Surrogate-model predictions for known or invented materials:

amorphous Ni69N31 by ML-r2SCAN (remark: a learned potential made the glass) => formation energy 0.20 eV/atom
non-crystalline Bi0.55Zr0.29Al0.16Ox by ML-r2SCAN+rVV10 (remark: a learned potential made the glass) => formation energy -2.35 eV/atom